Estimated by a model fitted to DFT

ML-estimated r2SCAN+rVV10 predicts that Cmcm CrB(111) on Pm-3m CuAu3(100) has a work of separation of 3.06 J/m².